The (0001) surface of Ti2Al2C3O (space group P-3m1) was studied in ML-r2SCAN, where its work function equals 5.2 eV.
Within ML-r2SCAN, the TaNb2O3 (230) surface (space group No. 62) is found to have a work function of 3.7 eV.
the NbRu2 (10-11) surface (space group No. 164) was studied in ML-r2SCAN, where its work function equals 4.3 eV.
Within ML-r2SCAN, the (01-12) surface of Hf2N2Te (space group P-3m1) is found to have a work function of 4.4 eV.